Properties predicted by machine learning for real and hypothetical materials (not first-principles results):

Calculations on vanadium at the Zn position in Zn4P6ON12 (I-43m) with ML-HSE06 (remark: further charges may be stable) yield a trap level E_t − E_v (+1/0) of 2.61 eV.
With ML-r2SCAN, we obtain for v(F) in SrF2 (strontium fluoride) (Fm-3m) (remark: further charges may be stable) a trap level E_t − E_v (+1/0) of 7.33 eV.
Calculations on Ce on Al's site in PKU-5 (Al4B6O15) with ML-r²SCAN with HSE06 band edges (remark: further charges may be stable) yield a trap level E_t − E_v (+1/0) of 3.49 eV.
Calculations on Ge on Al's site in CuAlS2 (P-4m2) with ML-DD-RSH-CAM (remark: further charges may be stable) yield a trap level E_t − E_v (+1/0) of 1.96 eV.
Calculations on v(Li) in LiScSeS (P3m1) with ML-HSE06 (remark: further charges may be stable) yield a trap level E_t − E_v (+1/0) of 0.17 eV.
Calculations on v(Ga) in Ga8As7Sb (F-43m) with ML-r²SCAN+rVV10 with HSE06 band edges (remark: further charges may be stable) yield a trap level E_t − E_v (+1/0) of 0.13 eV.
With ML-DD-RSH-CAM, we obtain for C(La) in LaOF (lanthanum oxyfluoride) (R-3m) (remark: further charges may be stable) a trap level E_t − E_v (+1/0) of 4.73 eV.
With ML-r²SCAN with HSE06 band edges, we obtain for v(O) in Cs2TiMo3O12 (P1) (remark: further charges may be stable) a trap level E_t − E_v (+1/0) of 4.10 eV.
With ML-r²SCAN with HSE06 band edges, we obtain for Ga vacancy in FeGaTeO6 (P312) (remark: further charges may be stable) a trap level E_t − E_v (+1/0) of 1.14 eV.
Calculations on N(O) in LuVO4 (lutetium orthovanadate) (I4_1/amd) with ML-r²SCAN with HSE06 band edges (remark: further charges may be stable) yield a trap level E_t − E_v (+1/0) of 1.48 eV.
Calculations on Al(Zn) in ZnO (zinc oxide) (P6_3mc) with ML-r²SCAN with HSE06 band edges (remark: further charges may be stable) yield a trap level E_t − E_v (+1/0) of 2.45 eV.
With ML-r²SCAN+rVV10 with HSE06 band edges, we obtain for F(Se) in BaYCuSe3 (Cmcm) (remark: further charges may be stable) a trap level E_t − E_v (+1/0) of 1.72 eV.
Calculations on La(i) in MgLa2O4 (P4_122) with ML-DD-RSH-CAM (remark: further charges may be stable) yield a trap level E_t − E_v (+1/0) of 5.66 eV.
Calculations on F vacancy in CS2O3F2 (P3121) with ML-HSE06 (remark: further charges may be stable) yield a trap level E_t − E_v (+1/0) of 1.20 eV.
Calculations on Pa(i) in Ba2PaP3 (P1) with ML-r²SCAN with HSE06 band edges (remark: further charges may be stable) yield a trap level E_t − E_v (+1/0) of 1.17 eV.
With ML-r²SCAN with HSE06 band edges, we obtain for Br on O's site in BaZn3O4 (P21/m) (remark: further charges may be stable) a trap level E_t − E_v (+1/0) of 3.16 eV.
Calculations on v(Sr) in Ba5SrTe6 (P2_1/c) with ML-HSE06 (remark: further charges may be stable) yield a trap level E_t − E_v (+1/0) of 0.22 eV.
With ML-DD-RSH-CAM, we obtain for Si(Al) in InAlO3 (P6_3/mmc) (remark: further charges may be stable) a trap level E_t − E_v (+1/0) of 5.49 eV.
Calculations on v(F) in Ra3AlF9 (Pnma) with ML-HSE06 (remark: further charges may be stable) yield a trap level E_t − E_v (+1/0) of 6.56 eV.
With ML-r²SCAN with HSE06 band edges, we obtain for v(Zr) in Zr3SiO8 (I-42m) (remark: further charges may be stable) a trap level E_t − E_v (+1/0) of 1.45 eV.
With ML-r²SCAN with HSE06 band edges, we obtain for v(Ge) in Ca2Mg2GeSi (P4mm) (remark: further charges may be stable) a trap level E_t − E_v (+1/0) of 0.45 eV.
Calculations on Cl(O) in C6H5IO (Ama2) with ML-HSE06 (remark: further charges may be stable) yield a trap level E_t − E_v (+1/0) of 1.33 eV.
Calculations on Sb on Ge's site in Cu2CdGeS4 (Pmn21) with ML-HSE06 (remark: further charges may be stable) yield a trap level E_t − E_v (+1/0) of 0.93 eV.
With ML-DD-RSH-CAM, we obtain for F(S) in BaS3 (barium trisulfide) (P-42_1m) (remark: further charges may be stable) a trap level E_t − E_v (+1/0) of 0.53 eV.
Calculations on Cu(i) in Ba2Cu3F10 (C2/m) with ML-r²SCAN with HSE06 band edges (remark: further charges may be stable) yield a trap level E_t − E_v (+1/0) of 3.40 eV.
Calculations on Ta on Sc's site in ScTaO4 (Pnc2) with ML-r²SCAN with HSE06 band edges (remark: further charges may be stable) yield a trap level E_t − E_v (+1/0) of 4.76 eV.
With ML-HSE06, we obtain for Cd(Ga) in Ga4GeO8 (C2/m) (remark: further charges may be stable) a trap level E_t − E_v (+1/0) of 0.43 eV.
With ML-r²SCAN with HSE06 band edges, we obtain for Th(Au) in AuAsO4 (C2/c) (remark: further charges may be stable) a trap level E_t − E_v (+1/0) of 2.47 eV.
With ML-HSE06, we obtain for Bi(Si) in Cu2BeSiTe4 (I-42m) (remark: further charges may be stable) a trap level E_t − E_v (+1/0) of 0.15 eV.
With ML-r²SCAN+rVV10 with HSE06 band edges, we obtain for Sc(O) in MoO3 (molybdenum trioxide) (P2_1/m) (remark: further charges may be stable) a trap level E_t − E_v (+1/0) of 2.50 eV.
Calculations on F(S) in NbS3 (niobium trisulfide) (P-1) with ML-r²SCAN+rVV10 with HSE06 band edges (remark: further charges may be stable) yield a trap level E_t − E_v (+1/0) of 0.36 eV.
With ML-HSE06, we obtain for In(Cd) in KNdCd4Po3Te4Se (P2_1/m) (remark: further charges may be stable; 4f levels left out) a trap level E_t − E_v (+1/0) of 0.84 eV.